A fitted model's guesses for real and hypothetical materials:

ML-r2SCAN+rVV10 predicts that bilayer PdAsS (remark: this method failed a lab check) has a work of separation of 0.458 J/m².
ML-HSE06 + SOC gives the AlAs$_{0.3125}$Sb$_{0.6875}$/Al$_{0.25}$Ga$_{0.75}$As$_{0.5}$P$_{0.5}$ heterojunction, (001) orientation, at the in-plane lattice constant of GaSb (remark: this method failed a lab check) an electron barrier from the first layer into the second of -0.63 eV.